Surrogate-model predictions

compound	space group	case	theory	result
ZnS	F-43m	vanadium migration by the interstitial mechanism, zinc-blende, charge 0	surrogate DFT (r2SCAN)	migration barrier 0.99 eV
3C-SiC	-	interstitially diffusing Ta [+3]	ML-estimated r2SCAN	energy barrier for diffusion (excluding formation) 2.07 eV